Estimated by a model fitted to DFT

Formula  Theory  Remark  Work of separation [J/m²]
Fm-3m Th(100)/Fd-3m LaRu<sub>2</sub>(110)  surrogate r2SCAN+rVV10  -  3.71
Fddd TiGe<sub>2</sub>(111)/Fddd SrN<sub>6</sub>(011)  surrogate r2SCAN+rVV10  this method failed a lab check: work of separation  0.44
La(001)/Si<sub>3</sub>N<sub>4</sub>(0001) (β-silicon nitride structure) interface  surrogate r2SCAN+rVV10  this method failed its lab check  2.62
Pm-3m RuAl(111) on R-3m PdCoO2(01-15)  surrogate r2SCAN+rVV10  -  3.7
Pm-3m MgAg(100)/P6<sub>3</sub>mc CdS(11-20)  surrogate r2SCAN+rVV10  this method failed a lab check: work of separation  1.07
P6<sub>2</sub>22 CrSi<sub>2</sub>(10-10)/R-3m RbHoSe<sub>2</sub>(10-14)  surrogate r2SCAN+rVV10  -  1.25
Fm-3m SrF2(111) on F-43m ZnSe(111)B  surrogate r2SCAN+rVV10  -  0.54
Fm-3m Cu(100)/I4/mcm TlInSe<sub>2</sub>(100)  surrogate r2SCAN+rVV10  this method failed a lab check: work of separation  1.15
P6<sub>3</sub>/mmc Re(0001)/Cmcm CaTi<sub>2</sub>O<sub>4</sub>(001)  surrogate r2SCAN+rVV10  -  2.49
Pbcn FeAl3Si2(110) on P63/mmc Na3P(0001)  surrogate r2SCAN+rVV10  this method failed a lab check: work of separation  1.09
P63/mmc Tb(10-10) on P63/mcm Ti5Si3(10-11)  surrogate r2SCAN+rVV10  -  2.91
P4/mmm PdHg(110)/P6<sub>3</sub>/mmc Hf(10-11)  surrogate r2SCAN+rVV10  -  3.23
P6/mmm ZrB<sub>2</sub>(0001)/Pm-3m ScPd<sub>3</sub>(100)  surrogate r2SCAN+rVV10  -  4.82
Imma BaAg<sub>2</sub>(121)/P6<sub>3</sub>/mmc Ti<sub>3</sub>SiC<sub>2</sub>(0001)  surrogate r2SCAN+rVV10  -  2.2
Cm ScAl3N4(010) [wurtzite (11-20)] on Pbcm CaNb2O4(010)  surrogate r2SCAN+rVV10  -  1.46
Pm-3m ZrIr3(111) on P6/mmm SrPd5(0001)  surrogate r2SCAN+rVV10  -  4.3
P2/c GdTaO<sub>4</sub>(001)/R-3c LaAlO<sub>3</sub>(01-12)  surrogate r2SCAN+rVV10  -  2.04
P6/mmm NbAu<sub>2</sub>(10-10)/R-3m Sr<sub>2</sub>NI(0001)  surrogate r2SCAN+rVV10  this method failed a lab check: work of separation  0.74
P6<sub>3</sub>/mmc NbSe<sub>2</sub>(0001)/R-3m RbLuSe<sub>2</sub>(10-14)  surrogate r2SCAN+rVV10  this method failed a lab check: work of separation  0.43
Fm-3m Li<sub>3</sub>Sb(100)/P2<sub>1</sub>/c Ba<sub>3</sub>P<sub>14</sub>(010)  surrogate r2SCAN+rVV10  -  0.55
R-3 Ba<sub>2</sub>BiSbO<sub>6</sub>(11-20)/P-62m SrAs(10-10)  surrogate r2SCAN+rVV10  -  1.38
Pmmm KAuO<sub>2</sub>(010)/Pm-3m CsCl(100)  surrogate r2SCAN+rVV10  -  0.38
Pm-3m LaPb<sub>3</sub>(100)/Pm-3m TbMg(100)  surrogate r2SCAN+rVV10  -  2.1
Fm-3m ScAs(100) on Im-3m Na(110)  surrogate r2SCAN+rVV10  -  0.76
Fm-3m LaMg<sub>3</sub>(110)/Fd-3m Bi<sub>2</sub>Ir<sub>2</sub>O<sub>7</sub>(110)  surrogate r2SCAN+rVV10  -  4.16
Pm-3m RuAl(110)/Fd-3m ScNi<sub>2</sub>(111)  surrogate r2SCAN+rVV10  -  4.24
P6<sub>3</sub>/mmc Ti<sub>3</sub>SiC<sub>2</sub>(0001)/P6<sub>3</sub>/mmc Er(0001)  surrogate r2SCAN+rVV10  -  3.95
Pm-3m HoHg(100) on R3m KBrO3(11-20)  surrogate r2SCAN+rVV10  this method failed a lab check: work of separation  5.46
P6<sub>3</sub>/mmc C(0001)/I4<sub>1</sub>/amd Mo<sub>2</sub>N(001)  surrogate r2SCAN+rVV10  -  0.78
P6<sub>3</sub>/mmc Tm(10-10)/P6<sub>3</sub>/mmc Ru(10-10)  surrogate r2SCAN+rVV10  -  4.57
Pm-3m FeCo(110) on Pnma NaMgF3(010)  surrogate r2SCAN+rVV10  this method failed a lab check: work of separation  0.71
Pm-3m MgPd(111)/P6<sub>3</sub>/mmc Ti<sub>3</sub>Al(0001)  surrogate r2SCAN+rVV10  -  3.41